compound & method & remark & Young's modulus [GPa] \\
\hline
Hf0.52Ta0.36Ti0.12O2.18 glass & ML-r2SCAN+rVV10 & a learned potential made the glass & 123 \\
non-crystalline Fe0.76P0.14Cr0.1 & ML-r²SCAN & a learned potential made the glass; the modulus is about 15% above a fully relaxed glass's & 142 \\
amorphous Te83Pb17 oxide & ML-r2SCAN+rVV10 & a learned potential made the glass & 38.4 \\
non-crystalline Fe0.86Al0.09W0.05 & ML-r²SCAN & a learned potential made the glass; the modulus is about 15% above a fully relaxed glass's & 148 \\
Ge0.65Sn0.21S0.14 glass & ML-r2SCAN+rVV10 & a learned potential made the glass & 63 \\
amorphous Y20S47Sb33 & ML-r2SCAN+rVV10 & a learned potential made the glass & 37.3 \\
Te0.52Hf0.48 glass & ML-r2SCAN+rVV10 & a learned potential made the glass & 54 \\
silicon-hydrogen glass (23 at.% Si and 77 at.% H, density 2.726 g/cm³) & ML-r2SCAN+rVV10 & a learned potential made the glass & 217 \\